Estimated by a model fitted to DFT

zinc-blende CdTe (F-43m), nearest-neighbour configuration of In occupying one Cd site and Hf occupying one Cd site by surrogate HSE06 => defect-pair binding energy for Hf_Cd(+2) + In_Cd(+1) → Hf_Cd–In_Cd(+3) -0.47 eV
4H-SiC, one Cl atom in place of a host C atom in the first coordination shell of the Be interstitial by surrogate HSE06 => binding energy of the complex formed via Cl_C(+1) + Be_i(0) → Cl_C–Be_i(+1) 1.19 eV
α-quartz GeO2, Cl atom occupying an O site paired with a Co interstitial by ML-estimated HSE06 => binding energy for Cl_O(+1) + Co_i(+1) → Cl_O–Co_i(+2) -0.72 eV
β-Si3N4, nearest-neighbour configuration of the Cr interstitial and one Ga atom in place of a host Si atom by surrogate HSE06 => energy lowering upon pairing, Ga_Si(-1) + Cr_i(0) → Ga_Si–Cr_i(-1) 0.23 eV
Si, complex of N at a substitutional site and vanadium at a substitutional site by ML-predicted HSE06 => binding energy (positive if they attract) (N_Si(0) + vanadium_Si(0) → N_Si–vanadium_Si(0)) 1.76 eV
wurtzite GaN (P63mc), substitutional I on the N site immediately neighbouring Cu occupying one Ga site by surrogate HSE06 => reaction energy gain for Cu_Ga(-1) + I_N(+2) → Cu_Ga–I_N(+1) 1.92 eV
orthorhombic Si2N2O, first-neighbour pair formed by Se occupying one N site and Te substituting for O by ML-estimated HSE06 => pair binding energy (Se_N(+1) + Te_O(+1) → Se_N–Te_O(+2)) -0.26 eV
hexagonal La2O3, nearest-neighbor pair of Ga replacing a La atom and Ca at a La site by ML-HSE06 => pair binding energy at total charge -3 -0.07 eV
zinc-blende GaAs, Sc_Ga substitutional defect next to a single Li interstitial by ML-HSE06 => binding energy associated with Sc_Ga(0) + Li_i(+1) → Sc_Ga–Li_i(+1) 0.07 eV
beta-Ga2O3, Li on Ga's site next to Ta on Ga's site by estimated HSE06 => binding energy (positive if they attract) (Li_Ga(0) + Ta_Ga(+2) → Li_Ga–Ta_Ga(+2)) 0.57 eV
HfZrO4 (Pc), W_Hf-Cr_i complex, an ordered alloy by estimated HSE06 => defect-pair binding energy for W_Hf(+2) + Cr_i(+2) → W_Hf–Cr_i(+4) -0.03 eV
anatase TiO2 (I41/amd), Ca_Ti-Mn_i complex by estimated HSE06 => association energy for Ca_Ti(-2) + Mn_i(+4) → Ca_Ti–Mn_i(+2) 1.16 eV
fluorite CeO2, Na_i defect immediately neighbouring Cu at an interstitial site by surrogate HSE06 => binding energy associated with Cu_i(+3) + Na_i(+1) → Cu_i–Na_i(+4) -0.08 eV
α-quartz SiO2 (P3221), first-neighbour pair formed by one Y atom in place of a host Si atom and substitutional Ga on the Si site by ML-predicted HSE06 => binding energy (Fermi level at the valence band's top) 1.13 eV
wurtzite AlN (P63mc), Ba on Al's site next to interstitial vanadium (V, which isn't a vacancy) by ML-estimated HSE06 => complex binding energy (Ba_Al (q = -1) + vanadium_i (q = +2) → (Ba_Al–vanadium_i) (q = +1), > 0 is attractive) 1.71 eV
CaF2 (Fm-3m), vacant Ca site beside a Zn atom occupying a Ca site by ML-HSE06 => binding energy for Zn_Ca(0) + v_Ca(0) → Zn_Ca–v_Ca(0) 0.72 eV
HfSiO4 (I41/amd), nearest-neighbour configuration of substitutional Ti on the Hf site and a single Cl atom replacing O by ML-HSE06 => defect-pair binding energy for Cl_O(+1) + Ti_Hf(-2) → Cl_O–Ti_Hf(-1) 1.77 eV
2H-WSe2 (P63/mmc), Al on W's site next to Ge on W's site by ML-predicted HSE06 => binding energy (positive if they attract) (Fermi level at the conduction band's bottom) -1.59 eV
zinc-blende GaP (F-43m), In_Ga-N_P pair by ML-estimated HSE06 => neutral complex dissociation energy 0.25 eV
monoclinic ZrO2, one O atom in an interstitial position as a nearest neighbour of one Re atom in place of a host Zr atom by ML-HSE06 => complex binding energy, Re_Zr(+1) + O_i(-2) → Re_Zr–O_i(-1) 0.53 eV
polar orthorhombic HfO2, Na at a site normally held by Hf and a single La atom replacing Hf side by side by ML-estimated HSE06 => binding energy (attraction positive) for La_Hf(-1) + Na_Hf(0) → La_Hf–Na_Hf(-1) 0.64 eV
corundum (Al2O3), Be on Al's site next to Sc on Al's site by ML-estimated HSE06 => binding energy for all-neutral constituents 0.32 eV
zinc-blende ZnS, Re on the Zn site next to a Zn vacancy by ML-HSE06 => neutral complex dissociation energy 2.86 eV
bixbyite In2O3, complex of an extra Cu atom between lattice sites and one Mo atom in place of a host In atom at nearest-neighbour separation by estimated HSE06 => binding energy of the pair in charge state +2 -0.04 eV
wurtzite BeO, complex of a Li_Be substitution and a nitrogen interstitial by surrogate HSE06 => charge-neutral pair binding energy 3.24 eV
cubic BN, 1NN complex of B at an interstitial site with Fe occupying one B site by estimated HSE06 => binding energy (positive if they attract) (Fe_B(+1) + B_i(+1) → Fe_B–B_i(+2)) 0.25 eV
cubic Y2O3 (Ia-3), complex of substitutional Sr on the Y site and C substituting for Y at nearest-neighbour separation by ML-predicted HSE06 => binding energy of the pair in charge state +2 1.2 eV
2H-MoS2, substitutional Sn on the Mo sublattice paired with a Ti_Mo substitution by ML-HSE06 => neutral-state association energy 0.09 eV
rutile SnO2, complex of the Na_i defect and Cu substituting for Sn at nearest-neighbour separation by surrogate HSE06 => E_B (neutral) 2.89 eV
InGaZnO4 (P2/m), La on the Ga sublattice and an extra O atom between lattice sites side by side, an ordered alloy by estimated HSE06 => binding energy (positive if they attract) (La_Ga(0) + O_i(0) → La_Ga–O_i(0)) 0.27 eV
zinc-blende BAs, Be substituting for B next to substitutional Sc on the B site by surrogate HSE06 => binding energy of the complex formed via Be_B(-1) + Sc_B(0) + h⁺ → Be_B–Sc_B(0) 0.27 eV
tungstenite (WS2) (P63/mmc), 1NN complex of Sn substituting for W with a single Mo atom replacing W by ML-predicted HSE06 => binding energy (positive if they attract) (Mo_W(0) + Sn_W(-1) → Mo_W–Sn_W(-1)) -0.16 eV